# Approximate values from a learned model for known or invented materials (not calculations)

Compound  Symmetry  Functional  Birefringence at long wavelengths
orthorhombic Al$_{4}$S$_{2}$Sb$_{2}$Te  Imm2  ML-r2SCAN shifted to the HSE06 gap  0.068
rhombohedral Ca$_{2}$F$_{8}$Mn  R3c  ML-r2SCAN+U shifted to the HSE06 gap  0.0186
triclinic Cr$_{2}$Cu$_{2}$O$_{11}$Ti$_{2}$  P-1  ML-r2SCAN shifted to the HSE06 gap  0.260
orthorhombic C$_{4}$H$_{3}$N$_{3}$O$_{4}$Zn  Pca2$_{1}$  ML-r2SCAN+rVV10 shifted to the HSE06 gap  0.29
Ag2CeCu2S4  I-4  ML-r2SCAN shifted to the HSE06 gap  0.182
monoclinic Cs$_{2}$O$_{11}$Sb$_{4}$  C2/m  ML-r2SCAN shifted to the HSE06 gap  0.0241
monoclinic Cl$_{2}$H$_{2}$InNa  P2$_{1}$/c  ML-r2SCAN+rVV10 shifted to the HSE06 gap  0.085
tetragonal Ag$_{12}$Cs$_{3}$KO$_{8}$  P4$_{2}$nm  ML-r2SCAN shifted to the HSE06 gap  0.0235
Rb5InAsIrBr12  Cmc2_1  ML-r2SCAN+rVV10 shifted to the HSE06 gap  0.037
K2Na2NpO4  C2/c  ML-r2SCAN shifted to the HSE06 gap  0.108
FrHgGaF6  P312  ML-r2SCAN shifted to the HSE06 gap  0.0210
monoclinic KNpO$_{4}$  P2$_{1}$/c  ML-r2SCAN shifted to the HSE06 gap+SOC  0.113
triclinic Mg$_{7}$Nb$_{3}$O$_{15}$  P1  ML-r2SCAN shifted to the HSE06 gap  0.176
trigonal O$_{18}$Pb$_{6}$Rh$_{2}$ScTa$_{3}$  P3$_{1}$  ML-r2SCAN shifted to the HSE06 gap  0.0237
orthorhombic Ag$_{2}$Fr$_{2}$HfSe$_{4}$  C222  ML-r2SCAN+rVV10 shifted to the HSE06 gap  0.029
triclinic Ge$_{2}$H$_{8}$N$_{4}$O$_{6}$Zn  P1  ML-r2SCAN+rVV10 shifted to the HSE06 gap  0.037